Estimates, from a fitted model

Table. ML-estimated bulk modulus [GPa].
Ge0.4Si0.6BaO3: 68
Cr0.99Sc0.01OBr: 27.5
Ni1.76Fe0.1Ag0.95Se2: 81
Mo3Sb6.12Te0.88: 112
RbNa2H6N3: 17.6
R-3m Bi0.04Sc1.96Se3: 54
NaTe3: 17.9
Mn2SiAl: 129
In2Si2S7: 32.7
K0.75Rb0.25Cl: 17.7
SiP4O12: 44.2
CdMg(HfO3)2: 166
In0.539Nb2.94Zr0.06Te4: 74
P21 CoCl2O6: 22.7
YCdPd4: 134
Ne0.9Sm0.1: 3.46